Machine-learning estimates, not calculations

According to ML-estimated r²SCAN+rVV10, P63mc CdSe(10-10) on P3121 BiPO4(10-10) has a work per unit area to separate the interface into two free surfaces of 0.39 J/m^2.
At the ML-estimated r²SCAN+rVV10 level, cubic BaSnO3 (110) with a cubic YSe (100) overlayer (remark: this method failed a lab check: work of separation) shows a work per unit area to separate the interface into two free surfaces of 2.56 J/m^2.
At the ML-estimated r²SCAN+rVV10 level, I4/mmm MoSi2(001) on P4132 Ta3Al2C(100) shows a work per unit area to separate the interface into two free surfaces of 4.14 J/m^2.
According to ML-estimated r²SCAN+rVV10, orthorhombic Cs2S3 (110) with a tetragonal Ga2Te5 (100) overlayer has a work per unit area to separate the interface into two free surfaces of 0.42 J/m^2.